Machine-learning estimates, not calculations

| Formula | Method | Remark | Result |
|---|---|---|---|
| interface between Bi(0001) and diamond-type C(001) | estimated r2SCAN+rVV10 | this method failed its lab check | work of separation (WoS) 0.69 J/m^2 |
| orthorhombic Pd3Te2(010)/rhombohedral CaGa2As2(10-14) | estimated r2SCAN+rVV10 | this method failed a lab check: work of separation | work of interfacial separation 1.26 J/m^2 |
| hcp Os(0001)/Pu2C3-type Y2C3(110) | estimated r2SCAN+rVV10 | - | work of interfacial separation 2.91 J/m^2 |
| orthorhombic Co2Si(101)/fcc Cu(110) | estimated r2SCAN+rVV10 | - | work of interfacial separation 3.72 J/m^2 |
| P42/mnm MoO2(100) on Immm Rb2PtS2(011) | estimated r2SCAN+rVV10 | this method failed a lab check: work of separation | work of interfacial separation 0.58 J/m^2 |
| Cmc21 WP2(010) on I-42d AgGaTe2(101) | estimated r2SCAN+rVV10 | this method failed a lab check: work of separation | work of interfacial separation 0.62 J/m^2 |
| cubic TiN(100)/hexagonal InN(11-20) | estimated r2SCAN+rVV10 | this method failed a lab check: work of separation | work of interfacial separation 2.04 J/m^2 |
| cubic CoAl(110)/cubic LaH2(111) | estimated r2SCAN+rVV10 | - | work of interfacial separation 2.11 J/m^2 |
| Fm-3m Ir(110) on Pm-3m ScPd3(110) | estimated r2SCAN+rVV10 | - | work of interfacial separation 5.39 J/m^2 |
| P63/mmc Os(0001) on P63/mmc RhTe(10-11) | estimated r2SCAN+rVV10 | - | work of interfacial separation 3.01 J/m^2 |
| trigonal Ti3O(10-10)/orthorhombic Ti3B4(001) | estimated r2SCAN+rVV10 | - | work of interfacial separation 3.06 J/m^2 |
| Pbcn Mo2C(101) on P4/n SrBr2(100) | estimated r2SCAN+rVV10 | this method failed a lab check: work of separation | work of interfacial separation 1.09 J/m^2 |
| P213 ZrOS(110) on Pn-3m Ag2O(110) | estimated r2SCAN+rVV10 | - | work of interfacial separation 1.34 J/m^2 |
| hexagonal Sr(10-11)/body-centered tetragonal In(110) | estimated r2SCAN+rVV10 | - | work of interfacial separation 1.51 J/m^2 |
| cubic KZnF3(110)/orthorhombic La2TiO5(001) | estimated r2SCAN+rVV10 | - | work of interfacial separation 1.16 J/m^2 |
| cubic YIr2(111)/tetragonal GeO2(101) | estimated r2SCAN+rVV10 | this method failed a lab check: work of separation | work of interfacial separation 2.97 J/m^2 |